{"compound": "Ta2Si(112) covered by Pb(001)", "method": "ML-r2SCAN+rVV10", "remark": "this method failed a lab check", "work of separation [J/m²]": 1.87}
{"compound": "amorphous 47.1Al2O3–52.9HfO2 (mol%)", "method": "ML-r²SCAN", "remark": "a learned potential made the glass", "static dielectric constant": 12.4}
{"compound": "amorphous Zn70Ti30 oxide", "method": "ML-r2SCAN+rVV10", "remark": "a learned potential made the glass", "density [g/cm³]": 5.05}
{"compound": "orthorhombic Ga3SbAs2", "space_group": "Imm2", "system": "(100) facet", "method": "ML-r2SCAN+rVV10", "surface energy [J/m2]": 0.74}
{"compound": "Rb2LiLa4AgS8", "space_group": "C2", "method": "ML-r²SCAN", "mean electron effective mass [m_e]": 0.89}
{"compound": "tetragonal ZnCu2SiTe4", "space_group": "I-42m", "system": "substitutional magnesium on the copper site (MgCu)", "method": "ML-r2SCAN+rVV10 with HSE06 band edges", "remark": "further charges may be stable", "transition level above valence band (+1/0) [eV]": 1.03}
{"compound": "monoclinic Ni2YLaTe5", "space_group": "P2/m", "system": "(14-1) facet", "method": "an ML model of the study of adsorption in HSE06 (starting from r2SCAN+rVV10's structures)", "adsorption energy of O by HSE06 [eV]": 0.31}
{"compound": "hexagonal Pt2Ni10Co3V3Y2", "space_group": "P6_3/mmc", "method": "ML-HSE", "estimated band gap [eV]": 0.00}
{"compound": "tetragonal Co4Pd5Ti", "space_group": "P4/nbm", "method": "ML-r²SCAN", "estimated band gap [eV]": 0.00}
{"compound": "monoclinic Au2HgGeTe3S", "space_group": "Cm", "method": "ML-HSE", "formation energy [eV/atom]": -0.11}
{"compound": "ZnAs2", "space_group": "P21/c", "system": "Mo on As's site", "method": "ML-r2SCAN with HSE06 band edges", "remark": "further charges may be stable", "transition level above valence band (+1/0) [eV]": 0.19}
{"compound": "WS2(0001) (P6_3/mmc)/GeAsSe(001) (Pnna) heterojunction", "method": "ML-r2SCAN+rVV10 with HSE06 band edges", "valence offset (film less substrate) [eV]": 0.62}
{"compound": "Mn5Ge3", "space_group": "C2/c", "method": "ML-r²SCAN", "mean linear thermal expansion at 300 K [ppm/K]": 18.0}
{"compound": "BaCePd2", "space_group": "Pmmn", "method": "ML-r²SCAN", "plasma frequency [eV]": 2.83}
{"compound": "Pm2SiO4Se", "space_group": "Pbcm", "system": "temperature: 300", "method": "ML-r²SCAN", "mean lattice thermal conductivity with one isotope of each element at 300 K by the Boltzmann equation in r2SCAN [W/(m K)]": 2.62}
{"compound": "SnSe monolayer in contact with Co(0001)", "method": "ML-r2SCAN+rVV10", "unrelaxed work of separation [J/m²]": 2.30}